Learned estimates of DFT results for real and hypothetical materials.

We ran ML-HSE on La4N2P in Cm, no. 8 and found that its theoretical density is 6.00 g/cm^3. When Li6Mg2Se6Sn in R-3, no. 148 is calculated with ML-r²SCAN+rVV10, the average volume per atom is 19.9 A^3/atom. We ran ML-r²SCAN on AlGe3As3 in R-3 and found that its spectral width of the indefinite-permittivity range is 0.000 eV. When CaY6Mg12 in P-31m is calculated with ML-r²SCAN, the spectral reflectance R(λ) at 550 nm is 59.5 %. We ran ML-r²SCAN on Au8Ca3Li in R3m, no. 160 and found that its smallest intraband plasma frequency is 4.38 eV. We ran ML-r²SCAN+SOC on La4MgO8Zn in Pbam, no. 55 and found that its CB spin splitting is 0.0 meV. We ran ML-r²SCAN on Hf2O7SSr3Zn in Cmmm, no. 65 and found that its magnetization M is 0.000 μ_B/atom. We ran ML-r²SCAN on BPt2Rh4Sn5Ti8 in I4/mmm, no. 139 and found that its lowest bare plasma energy over all polarisations is 1.26 eV. We ran ML-r²SCAN+U on Ca3Cu2O9W in P-3m1, no. 164 and found that its average volume per atom is 11.2 A^3/atom. We ran ML-r²SCAN+U on IrNiO6Sn in P312, no. 149 and found that its valence-band separation Ev1 − Ev2 within the VBM spin channel is 0.042 eV. When Mg2AuGa3 in P63/mmc is calculated with ML-r²SCAN, the C11 is 115 GPa. When Au5NbPt6 in P4/nmm, no. 129 is calculated with ML-r²SCAN, the magnetization M is 0.000 μ_B/atom.